Machine-learning estimates, not calculations

Crystal & Functional & Remark & Result \\
\hline
titanium monosilicide (210) with a barium(110) overlayer & ML-r²SCAN+rVV10 & this method has passed no lab check, and failed one on pairs that react & interfacial cleavage energy 1.6 J m⁻² \\
R-3m diyttrium carbide (10-14) on a Pm-3m Ca3BiN(110) substrate & ML-r²SCAN+rVV10 & this method failed a lab check: work of separation & work of separation (WoS) 0.78 J m⁻² \\
Pnma hafnium monosilicide (001) on a Pm-3m TbZn(111) substrate & ML-r²SCAN+rVV10 & - & work of separation (WoS) 2.62 J m⁻² \\
C2/m niobium diarsenide (10-1) on a P-31m calcium metaantimonate (11-20) substrate & ML-r²SCAN+rVV10 & this method failed a lab check: work of separation & work of separation (WoS) 1.19 J m⁻² \\
P6_3/mmc scandium monotelluride (10-10) on a R-3m RbSmS2(0001) substrate & ML-r²SCAN+rVV10 & this method failed a lab check: work of separation & work of separation (WoS) 0.28 J m⁻² \\
Cmcm niobium monoboride (010) on a F-43m gallium arsenide (110) substrate & ML-r²SCAN+rVV10 & this method failed a lab check: work of separation & work of separation (WoS) 2.86 J m⁻² \\
Au(001) on ZrO2(110) (polar orthorhombic hafnia structure) & ML-r²SCAN+rVV10 & this method failed a lab check: a work of adhesion's change between two substrates & interfacial cleavage energy 1.04 J m⁻² \\
Fm-3m HoS(100) on C2/m CoGe(110) & ML-r²SCAN+rVV10 & - & work of separation (WoS) 1.88 J m⁻² \\
Pnma PbBi2S4(001) on Fm-3m Ba2MgWO6(110) & ML-r²SCAN+rVV10 & - & work of separation (WoS) 0.5 J m⁻² \\
P6_3/mmc zirconium(0001) on an I-42d copper gallium sulfide (101) substrate & ML-r²SCAN+rVV10 & this method failed a lab check: work of separation & work of separation (WoS) 2.61 J m⁻² \\
R-3m bismuth(0001) on a P-3m1 magnesium bromide (0001) substrate & ML-r²SCAN+rVV10 & this method failed a lab check: work of separation & work of separation (WoS) 0.22 J m⁻² \\
Fm-3m nickel(110) on a Pnma Sr3SiO(100) substrate & ML-r²SCAN+rVV10 & this method failed a lab check: work of separation & work of separation (WoS) 1.98 J m⁻² \\